Task: estimate the ML-r²SCAN result for YTcPdO₆ [P3̄1m] (temperature: 300 K).
Answer: specific-heat-weighted anharmonic phonon linewidth in percent of frequency 2.31

Q: What does ML-r²SCAN give for Rh₃Ag₂Ga [P4/mmm]?
A: The imaginary part of the dielectric constant due to interband transitions at 2 eV is 15.9.

Q: What does ML-r²SCAN give for PdRhTe3 [Cmc21]?
A: The DFT+SOC formation energy is -0.36 eV/atom.

Task: estimate the ML-r2SCAN+rVV10 shifted to the HSE06 gap result for ZnP₇H₁₇C₁₃N [P2₁/c].
Answer: RI at 589 nm 2.12

Q: What does ML-r²SCAN give for Tl₂InGaF₆ [R3̄m]?
A: The magnetization M is 0.000 μB per atom.

Task: estimate the ML-r²SCAN result for HfGaIn [I4/m].
Answer: mass density 10.1 g/cc

Task: estimate the ML-r2SCAN+U result for Pb₄ZnMn₃O₁₂ [Im3̄m].
Answer: imaginary part of the dielectric constant due to interband transitions at 1 eV 2.70

Task: estimate the ML-r2SCAN+U result for Cs₂CeUCd₂Cl₁₃ [C2/m].
Answer: energy separation to the next conduction band of the same spin 0.05 eV